AlCu deposited on amorphous HfSiO4
functional: ML-r2SCAN
remark: a learned potential made the glass; this method failed a lab check
EWF: 4.04 eV

Al3Cd deposited on amorphous HfO2, with 4.5 O/nm² at the interface
functional: ML-r2SCAN
remark: a learned potential made the glass; this method failed a lab check
EWF: 3.52 eV